Estimated by a model fitted to DFT

formula  method  remark  work of separation [J/m2]
tetragonal ZrSiS (001) deposited on orthorhombic CaZrO3 (010)  surrogate r2SCAN+rVV10  this method failed a lab check: work of separation  0.58
I4/mcm Ta2Si(101) on P63/mmc Re(0001)  surrogate r2SCAN+rVV10  -  4.96
rhombohedral LiPb (10-11) deposited on orthorhombic TiSi (210)  surrogate r2SCAN+rVV10  -  1.29
α-ThSiO4 (100) deposited on β-PbF2 (111)  surrogate r2SCAN+rVV10  -  1.13
tetragonal CuInSe2 (101) deposited on tetragonal CdZnTe2 (100) [zincblende (110)]  surrogate r2SCAN+rVV10  -  0.52
orthorhombic BaAg2 (011) deposited on bcc Ta (110)  surrogate r2SCAN+rVV10  -  1.9
orthorhombic HfSi2 (010) deposited on tetragonal MnAl (201)  surrogate r2SCAN+rVV10  -  3.4
F-43m CdTe(100) on P-3m1 SnSe2(0001)  surrogate r2SCAN+rVV10  -  0.25
tetragonal FePt (101) deposited on rutile RuO2 (110)  surrogate r2SCAN+rVV10  -  1.67
orthorhombic TiGe2 (111) deposited on hexagonal Ti2AlC (0001)  surrogate r2SCAN+rVV10  -  3.78
cubic CaSe (100) deposited on monoclinic ZnWO4 (010)  surrogate r2SCAN+rVV10  -  0.52
Fm-3m Ir(110) on Fm-3m Co2MnSi(211)  surrogate r2SCAN+rVV10  -  5.57
cubic Cu3Au (111) deposited on CsCl-type YbIn (100)  surrogate r2SCAN+rVV10  -  2.51
fcc Cu (110) deposited on AlB2-type ThNi2 (10-11)  surrogate r2SCAN+rVV10  -  3.04
orthorhombic perovskite NaMgF3 (010) deposited on rhombohedral BaSnF6 (10-10)  surrogate r2SCAN+rVV10  -  0.6
CsCl-type TmTl (111) deposited on trigonal AgScSe2 (10-12)  surrogate r2SCAN+rVV10  this method failed a lab check: work of separation  1.65